- (11-20)-oriented Ag1 Mg4 Pd1 surface in P63mc: ML-r2SCAN meta-GGA E_vac − E_F 3.74 eV
- B1 Cr1 H4 Li2 O8 in P21: ML-r2SCAN+rVV10 valence-band hole effective mass 18.0 m_0
- P42/mnm MgH2 (100)/Fm-3m Rb2TeCl6 (110) stack: ML-r2SCAN+rVV10 with HSE06 band edges valence band offset of the film with respect to the substrate 0.23 eV
- AuCu3/InAlP2 (001) Schottky contact: ML-r2SCAN with HSE06 band edges (remark: this method failed a lab check) Schottky barrier Φ_n 1.19 eV
- Cl3 H8 Mn1 N1 Si2 in P21/c: ML-r2SCAN+rVV10 valence-band hole effective mass 9.9 m_0
- amorphous SiO2/HfO2 with an oxide layer of 50% In and 50% Sr: ML-r2SCAN meta-GGA (remark: a learned potential made the glass; this method failed a lab check; the HfO2 is largely crystalline) gate threshold voltage shift -0.776 V
- (112)-oriented Ga1 Ir1 V1 surface in Pnma: an ML model of the study of adsorption in HSE06+D4 (starting from r2SCAN's structures) oxygen adsorption energy E_ads at the HSE06-D4 level -1.29 eV
- Fm-3m TiN (100)/P4/mmm NbRu (101): ML-r2SCAN+rVV10 (remark: this method failed a lab check) ideal work of separation 2.94 J m⁻²
- Al3 Co2 La2 in C2/m: ML-r2SCAN meta-GGA shear modulus G 38.8 GPa
- Fd-3m MgAl2O4(110) on F-43m BeSe(110), fit 2: ML-r2SCAN+rVV10 with HSE06 band edges valence band offset of the film with respect to the substrate -3.26 eV
- (11-20)-oriented Fe7 Pd2 surface in P-3m1: ML-r2SCAN meta-GGA r²SCAN adsorption energy of COOH -1.61 eV
- a-Hf9S23Si68: ML-r2SCAN+rVV10 (remark: a learned potential made the glass) ΔE_form -0.22 eV atom⁻¹
- Sr3PtP4 in Immm, P migration by the vacancy mechanism, path: the easiest: ML-r2SCAN on a learned potential's paths diffusion barrier 1.18 eV
- La3Sn7/diamond (111) Schottky contact: ML-r2SCAN with HSE06 band edges (remark: this method failed a lab check) Schottky barrier Φ_n 4.05 eV
- Ag1 Ba1 S3 Sc1 in Cmcm, diffusion of interstitial Ba, ion charge: 2, path: the easiest: ML-HSE06 on a learned potential's paths diffusion barrier 1.01 eV
- Br2 Cd1 H2 S1 in Cmc21: ML-HSE06 hybrid DFT predicted VBM–CBM gap 4.09 eV
- In2 O5 Pd1 in Pnma, neutral missing Pd atom (VPd), μ_Pd at the Pd-rich limit: ML-r2SCAN meta-GGA defect formation energy 5.98 eV
- NaCa2RhO4 in Fddd, (100) surface: an ML model of the study of adsorption in HSE06+D4 (starting from r2SCAN's structures) energy of adsorption of OH from the D4-corrected HSE06 hybrid functional 0.40 eV
- C44H32 in P-1: ML-r2SCAN+rVV10 shear modulus G 5.2 GPa
- Ag1 Ba1 Nb1 Se4 in P21/m: ML-r2SCAN+rVV10 electron band mass 1.67 m_0
- Ge2 Li6 S7 in P-421m: ML-r2SCAN meta-GGA predicted VBM–CBM gap 3.00 eV
- O8 Sc1 Si2 Ta1 in I-4m2: ML-r2SCAN meta-GGA total (electronic + ionic) dielectric constant 13.4
- (100)-oriented Cu2 O4 Po1 surface in I41/a, from the bulk band edges: ML-r2SCAN+U VBM depth below vacuum 5.68 eV
- Ba3 O5 S1 Y2 in P4/mmm, migration of the Ba vacancy, ion charge: 2, path: the easiest: ML-HSE06 on a learned potential's paths diffusion barrier 1.42 eV
- (105)-oriented Ba4 O6 Rh1 surface in I4/mmm: ML-r2SCAN meta-GGA E_vac − E_F 2.39 eV
- Ta (110)/TaN-terminated Ta2N (−12−11) interface: ML-r2SCAN+rVV10 (remark: this method failed a lab check) ideal work of separation 4.56 J m⁻²
- Hf1 La1 Nb1 O6 in P-31c, T = 300 K: ML-r2SCAN meta-GGA lattice contribution to thermal conductivity in the isotopically pure limit 3.4 W/mK
- F6 Ir1 K1 Rb2 in C2/m: ML-r2SCAN meta-GGA (remark: without LO-TO splitting) maximum zone-center phonon frequency (no LO-TO splitting) 543 1/cm
- bilayer HfZrS4: ML-r2SCAN+rVV10 (remark: this method failed a lab check) W_sep 0.274 J m⁻²
- ML MoSSe (Se side down) supported on RhTe2: ML-r2SCAN+rVV10 with HSE06 band edges (remark: this method failed a lab check) Schottky barrier Φ_n 1.19 eV
- lithium nickel vanadate in P-1: ML-r2SCAN+U ΔH_f -2.11 eV atom⁻¹
- Al1 As1 P2 in R3m, Mg replacing Al (MgAl), defect formation energy minimized over growth conditions: ML-r2SCAN with HSE06 band edges (remark: further charges may be stable) E_form (E_F at midgap) 0.59 eV